PdAs2S4 [Pca2_1, #29] by ML-r2SCAN+rVV10 (remark: without LO-TO splitting) -> highest zone-center phonon frequency 411 cm⁻¹
Rb3AsO4 [Pnma, #62] by ML-DFT (r2SCAN) (remark: without LO-TO splitting) -> highest zone-center phonon frequency 825 cm⁻¹
AgGdSe2 [R-3m, #166] by ML-DFT (r2SCAN) (remark: without LO-TO splitting) -> highest zone-center phonon frequency 176 cm⁻¹
Cs4NaTa5O15 [Pm] by ML-r2SCANh (remark: without LO-TO splitting) -> highest zone-center phonon frequency 901 cm⁻¹
NiCoTa4O12 [P1, #1] by ML-r2SCAN+U (remark: without LO-TO splitting) -> highest zone-center phonon frequency 906 cm⁻¹
Sr2SnO3 [P2_1/c, #14] by ML-DFT (r2SCAN) (remark: without LO-TO splitting) -> highest zone-center phonon frequency 601 cm⁻¹
Cs2TiAl5AgTe11 [P-1, #2] by ML-r2SCAN+rVV10 (remark: without LO-TO splitting) -> highest zone-center phonon frequency 369 cm⁻¹
Nd2PdPb [Amm2, #38] by ML-DFT (r2SCAN) (remark: without LO-TO splitting) -> highest zone-center phonon frequency 132 cm⁻¹
RbCsO [C2/m, #12] by ML-r2SCAN+rVV10 (remark: without LO-TO splitting) -> highest zone-center phonon frequency 283 cm⁻¹
B4WS8 [P63/mmc] by ML-DFT (r2SCAN) (remark: without LO-TO splitting) -> highest zone-center phonon frequency 848 cm⁻¹
CaGdAl3O7 [P2_1, #4] by ML-DFT (r2SCAN) (remark: without LO-TO splitting) -> highest zone-center phonon frequency 923 cm⁻¹
Ba3Mn2O6 [R-3c, #167] by ML-r2SCAN+U (remark: without LO-TO splitting) -> highest zone-center phonon frequency 572 cm⁻¹